# Values estimated by a neural network for possibly hypothetical materials (not first-principles results)

Formula  Space group  Case  Method  Remark  Result
SnCoO2 (0001)  No. 152  -  ML-r2SCAN+rVV10  -  E_vac − E_VBM 4.6 eV
SrAlSn5  No. 166  -  ML-r2SCAN  -  formation enthalpy -0.2 eV per atom
BaSrOTe  No. 63  -  ML-HSE06  -  high-frequency dielectric constant ε∞ 4.7
In0.3125Ga0.6875As0.0625Sb0.9375–AlSb heterointerface, strained to Al0.5625Ga0.4375Sb (001)  -  -  ML-HSE06 + spin-orbit coupling  this method failed a lab check  conduction band discontinuity ΔEc (positive if higher in AlSb) 0.7 eV
Li2EuSiO4  No. 14  -  ML-r2SCAN  -  isotope-pure κph at room temperature, averaged over directions (BTE, r2SCAN) 3.2 W/(m K)
Mg3Ga2SeO9 (301)  No. 4  -  ML-r2SCAN+rVV10  -  E_vac − E_VBM 6.7 eV
Lu2Zr2TaVO12  No. 3  -  ML-PBE0  -  high-frequency dielectric constant ε∞ 4.5
TaB deposited on InGaAs2(110)  -  -  ML-r2SCAN with HSE06 band edges  this method failed a lab check  Schottky barrier to the conduction band -0.2 eV
β-Al0.25In0.25Ga1.5O3–β-In0.5Al0.5GaO3 heterointerface, strained to β-AlGaO3 (010)  -  -  an ML model of a dielectric-dependent hybrid + spin-orbit coupling  this method failed a lab check  valence band discontinuity ΔEv (positive if higher in β-Al0.25In0.25Ga1.5O3) -0.2 eV
LaNi2In  No. 225  In and La on each other's sites, charge: 0  ML-r2SCAN  -  total energy change on exchanging the positions of two nearby atoms 0.9 eV
VP deposited on ZnO(000-1)  -  -  ML-r2SCAN with HSE06 band edges  this method failed a lab check  Schottky barrier to the conduction band -0.1 eV
Os(0001)/MoB(110) stack  -  -  ML-r2SCAN+rVV10  this method failed a lab check  work of separation W_sep 4.7 J m⁻²